Estimates, from a fitted model

# ML-estimated E_g [eV]; ML-estimated total thermal conductivity [W/(m K)]; ML-estimated atomic volume [Å³]
Ba6S5O, 3.40 1.84 30.4
KNb3O12Ru2, 1.64 2.57 13.73
LiGa0.77In0.23Te2, 1.88 2.71 29.7
HfTl2Sn2Se5, 0.87 0.52 27.7
TiNiIr0.0028W0.0252O3, 2.50 4.91 10.04
W0.92Mo0.08Se2, 1.59 25.7 20.2
Pb0.94Ge0.05Se0.95Te0.06, 0.24 1.11 28.8
tetragonal SeV2BiO8 (space group I41/amd), 2.37 1.44 13.42
cubic Cs2Ti0.47Sn0.53I6 (space group Fm-3m), 1.02 0.299 44.2
GdMgO3, 5.29 5.4 11.63
AsH3I6, 2.12 0.76 31.9
tetragonal FeBi2ClO4 (space group P4/mmm), 1.81 2.06 15.59
Cs2ZnSn2.9Li0.1O8, 3.69 2.11 16.72
La3AgGeSe7, 1.98 0.74 25.6
Li2Cd3Te4O12, 4.01 1.18 15.07
Y2Se3, 2.22 2.59 27.8